compound	symmetry	theory	plasma frequency [eV]
rhombohedral Sm3Lu3Ni2Sn6Ge4	R-3	ML-r²SCAN	3.11
tetragonal Fe2CoMoRh12	P4/mmm	ML-r²SCAN	4.65
Ba3Cu2FeO9	Fmmm	ML-r²SCAN	1.86
Tb3BC3	P4/mmm	ML-r²SCAN	2.04
orthorhombic LaCu6Al5	Fddd	ML-r²SCAN	3.61
hexagonal SrScZn4	P6/mmm	ML-r²SCAN	4.11
Ni2Ir5Co2	C2/m	ML-r²SCAN	3.92
rhombohedral Cu6InAl12	R-3	ML-r²SCAN	5.02
cubic Pd3FeC	Pm-3m	ML-r²SCAN	3.07
CoRh2Ru2	Immm	ML-r²SCAN	5.24
hexagonal Y2Zr2Ga6Ni3	P6_3/mmc	ML-r²SCAN	2.66
orthorhombic Hf3P14Pd8Ru18	Fmm2	ML-r²SCAN	2.04
tetragonal NbHf2GeN	P4/mmm	ML-r²SCAN	5.04
orthorhombic Ba3Zn2Au3	Cmcm	ML-r²SCAN	2.56
Sn2Au3Ge2	C2/m	ML-r²SCAN	5.57
tetragonal Cu3AgZn4	P4/mmm	ML-r²SCAN	8.87